MgCrIrS4 (R-3c)
functional: ML-HSE06 with spin-orbit coupling where it matters, averaged at 300 K, over all directions
⟨m_h*⟩ (HSE06): 1.57 mₑ

lanthanum yttriate (Pnma)
functional: ML-r2SCAN+U
effective mass (holes): 2.20 mₑ

Ni3(AsSe4)2 (R-3)
functional: ML-r2SCAN+U
effective mass (holes): 1.62 mₑ

Bi2RuO5 (P-1)
functional: ML-r2SCAN+rVV10
effective mass (holes): 2.62 mₑ